Estimates for ideal, clean interfaces

1. zircon-structured YVO4 (110)/Ni (111) interface: ML-predicted r²SCAN+rVV10 (remark: this method failed a lab check: a work of adhesion's change between two substrates) work of separation W_sep 1.2 J/m^2
2. fluorite-type PtIn2 (111)/cubic LaH2 (110) interface: ML-predicted r²SCAN+rVV10 work of separation W_sep 1.5 J/m^2
3. orthorhombic SrGd2O4 (100)/4H-CdBr2 (0001) interface: ML-predicted r²SCAN+rVV10 work of separation W_sep 0.3 J/m^2
4. hexagonal Zr3Al3C5 (0001)/cubic SrF2 (110) interface: ML-predicted r²SCAN+rVV10 (remark: this method failed a lab check: work of separation) work of separation W_sep 0.9 J/m^2